# Estimates from a network trained on simulations for possibly hypothetical materials (not calculations)

We ran ML-r2SCAN on monoclinic LaRh2Al3 in C2/m, monoclinic and found that its absorptive part ε2 of the complex permittivity for 633 nm light is 15.0.
When tetragonal Li6CrAs3Pt2 in P4mm, tetragonal is calculated with ML-r2SCAN, the bandgap calculated with spin–orbit coupling (SOC) is 0.00 eV.
When monoclinic Sr2Cu3H2Au6F26 in P21/c, monoclinic is calculated with ML-r2SCAN shifted to the HSE06 gap, the Δn(589 nm) is 0.126.
We ran ML-r2SCAN on Na2As3O5Cl7 in C2/c and found that its longitudinal sound velocity is 2.91 km s⁻¹.
When cubic Ga6SiAs2O16 in Pa-3, cubic is calculated with ML-r2SCAN, the E_coh per atom is 4.85 eV per atom.
We ran ML-r2SCAN on hexagonal Sc2VRu3 in P63/mmc, hexagonal and found that its bulk resistivity × electron mean free path is 13.1 ×10⁻¹⁶ Ω m².
When monoclinic Nb2WSe6 in C2/m, monoclinic is calculated with ML-r2SCAN+rVV10, the SOC-corrected formation energy is -0.80 eV per atom.
When tetragonal Mn2AlGe2 in P4/nmm, tetragonal is calculated with ML-r2SCAN, the elastic tensor component C11 is 165 GPa.